These calculated values have been blurred a little, so none is exact

- monoclinic HfO2, complex of C at an O site and S substituting for O: approximate HSE06 (remark: a level of C_O–S_O may be missing) binding energy (Fermi level at the conduction band's bottom) -0.15 eV
- Hf0.5Zr0.5O2 in hafnia's polar orthorhombic form, with Hf and Zr in alternate (001) planes, Ta_Hf substitution beside Si at a Hf site: approximate HSE06 binding energy (attraction positive) for Si_Hf(-1) + Ta_Hf(0) → Si_Hf–Ta_Hf(-1) 0.49 eV